Machine-learning estimates, not calculations

Q: What does ML-predicted DFT-HSE06 give for a vacancy on the Si sublattice neighboring vanadium at an interstitial site in 4H-carborundum (remark: shallow levels aren't counted)?
A: The (2+/+) charge transition level below the CBM is 2.72 eV.

Q: What does ML-DFT-HSE06 give for the Al-Mo pair (Al_Zn–Mo_Zn) in zinc monoxide (remark: shallow levels aren't counted)?
A: The (4+/3+) charge transition level below the CBM is 2.1 eV.

Q: What does ML-DFT-HSE06 give for the Zn-Mn pair (Zn_Si–Mn_i) in elemental silicon (remark: shallow levels aren't counted)?
A: The (0/−) charge transition level below the CBM is 0.01 eV.

Task: estimate the surrogate DFT-HSE06 result for the B-B pair (B_Ga–B_Ga) in gallium mononitride (remark: shallow levels aren't counted).
Answer: (+/0) charge transition level below the CBM 2.6 eV

Task: estimate the estimated DFT-HSE06 result for the Mg-F pair (Mg_Zn–F_i) in zinc-blende ZnS in F-43m, #216 (remark: shallow levels aren't counted).
Answer: (+/0) charge transition level below the CBM 3.15 eV

Q: What does ML-estimated DFT-HSE06 give for the Fe-In pair (Fe_Ga–In_i) in CuAu-I ordered InGaAs2 in P-4m2, #115 (alloy in an ordered configuration) (remark: shallow levels aren't counted)?
A: The (2+/0) charge transition level below the CBM is 0.17 eV.

Task: estimate the estimated DFT-HSE06 result for the Li-Ni pair (Li_Hf–Ni_i) in baddeleyite-type hafnium(IV) oxide (remark: shallow levels aren't counted).
Answer: (0/−) charge transition level below the CBM 3.76 eV

Task: estimate the estimated DFT-HSE06 result for the Si-Sn pair (Si_Al–Sn_Al) in α-aluminum(III) oxide in R-3c, #167 (remark: shallow levels aren't counted).
Answer: (2+/0) charge transition level below the CBM 2.83 eV